Compound, Symmetry, Method, Ionization energy [eV]
monoclinic CsFe2P5O16(110) surface, Pc, ML-r2SCAN+U, 7.06
orthorhombic ZnGaAsTe(102) surface, I212121, ML-r²SCAN, 5.27
rhombohedral Cd13TeS12(10-11) surface, R-3, ML-r2SCAN+rVV10, 5.77
rhombohedral LuGaO3(10-14) surface, R-3c, ML-r²SCAN, 6.60